ML estimates for possibly hypothetical materials (not first-principles results)

- Ti₂CCl₂/SnO monolayer: ML-r2SCAN+rVV10 with HSE06 band edges (remark: this method failed a lab check) electron barrier 2.63 eV
- Sn(101)/PtTe₂ monolayer: ML-r2SCAN+rVV10 with HSE06 band edges (remark: this method failed a lab check) electron barrier 0.70 eV